Machine-learning estimates (not first-principles results).

Compound & Symmetry & System & Method & Remark & Result \\
\hline
Pt (111)/BaWO$_{4}$ (001) interface & - & - & ML-r2SCAN+rVV10 with HSE06 band edges & this method failed a lab check & n-type Schottky barrier height 2.61 eV \\
orthorhombic Sr$_{24}$Mn$_{2}$SnO$_{31}$ & Pnma & - & ML-HSE06 & - & optical permittivity ε$_{opt}$ 3.57 \\
Ni (111)/LiTaO$_{3}$ (10$\bar{1}$0) interface & - & - & ML-r2SCAN+rVV10 with HSE06 band edges & - & n-type Schottky barrier height 1.57 eV \\
monoclinic CaMg$_{4}$As$_{2}$ & Cm & - & ML-r2SCAN & - & formation enthalpy -0.65 eV per atom \\
C20H14S2 & P-1 & - & ML-r2SCAN+rVV10 & - & hole mass 4.2 m₀ \\
tetragonal BaLi$_{2}$CaHfP$_{4}$ & I$\bar{4}$2d & - & ML-HSE06+D3 & - & static dielectric constant 15.0 \\
Sr0.5Pb0.5Ti0.75Ge0.25O3/LaAlO3 on SrTiO3(001) & - & - & an ML model of a dielectric-dependent hybrid + SOC & this method failed a lab check & conduction band offset ΔE$_{c}$ (positive if lower in the first layer) 1.72 eV \\
bilayer GeS & - & - & ML-r2SCAN+rVV10 & this method failed a lab check & interlayer separation energy 0.461 J/m2 \\
orthorhombic NdOsB$_{4}$ & Pbam & - & ML-r2SCAN & - & bulk modulus 231 GPa \\
(11$\bar{2}$0)-oriented rhombohedral ZnBAsSe surface & R3m & - & an ML model of the study of adsorption in HSE06 (starting from r2SCAN+rVV10's structures) & - & E$_{ad}$ of O using HSE06 0.30 eV \\
NaGaSb4 & Pnma & - & ML-r2SCAN+rVV10 & - & hole mass 0.37 m₀ \\
orthorhombic RuAsP & Pmn2$_{1}$ & carbon on the phosphorus site & ML-r2SCAN with HSE06 band edges & further charges may be stable & acceptor ionization energy (0/−) 0.36 eV \\